These calculated values have been blurred a little, so none is exact.

For Ga replacing Cd paired with a Cd vacancy in zincblende cadmium telluride (F$\bar{4}$3m, no. 216), the approximate HSE06 association energy (positive means attraction) for neutral defects is about 1.18 eV.
If approximate r²SCAN is used for F replacing O paired with Sb replacing Ge in rutile germanium dioxide, the resulting (2+/0) charge transition level above the VBM is 2.68 eV.
Based on approximate r²SCAN, the impurity segregation energy (interface minus bulk In$_{0.5}$Al$_{0.5}$P) for interfacial P-site Sb in the In$_{0.5}$Al$_{0.5}$P/In$_{0.5}$Ga$_{0.5}$P(001) heterostructure (areal density 0.78 × 10¹⁴ cm⁻²) is estimated at about -0.19 eV.
Within approximate r²SCAN, the E$_{b}$ (solute–vacancy, positive = attractive) for migration of the Sn$_\text{W}$–V$_\text{W}$ pair in W (tungsten) (Im$\bar{3}$m, no. 229, bcc) comes to 0.96 eV.
The predicted (6+/4+) charge transition level above the VBM for Al replacing Zr paired with N replacing O in monoclinic zirconia (remark: Al_Zr–N_O(+6) has rearranged away from the named sites; Al_Zr–N_O(+6) may not be converged; Al_Zr–N_O(+4) has rearranged away from the named sites), using approximate r²SCAN, is 0.0 eV.
As for Ta replacing Hf paired with Y replacing Hf in HfO$_{2}$ (hafnium oxide) (Pca2$_{1}$, no. 29), the association energy (positive means attraction) for (Ta$_\text{Hf}$-Y$_\text{Hf}$) (q = -1) from Ta$_\text{Hf}$ (q = 0) + Y$_\text{Hf}$ (q = -1) with approximate HSE06 comes out at -0.14 eV.
